Throughout this document, values are a machine-learned model's estimates of what the named functional would produce, not calculations or measurements. Some random noise has been added.

The sequential binding energy (energy with which the preformed neutral cluster holds one further neutral interstitial) that ML-estimated HSE06 assigns to the Hf_i defect attached to a vacancy whose nearest neighbours include four Sb in germanium is 1.5 eV.
In this work, the neutral-pair binding energy (positive when the pair is more stable than its separate neutral parts) for an interstitial vanadium atom adjacent to Al on a host lattice site in germanium at the ML-estimated HSE06 level is 1.8 eV.
Going by ML-estimated HSE06, the pair binding strength (energy by which the neutral pair lies below its separate neutral constituents) for the first-neighbour pair formed by the Ta_i defect and the H_i defect in bulk hexagonal BN should be about 2.81 eV.
For the dopant-decorated vacancy InGeV in silicon, the total binding energy (neutral cluster relative to all its separate neutral parts, positive if bound) at the ML-estimated HSE06 level of theory is 2.7 eV.
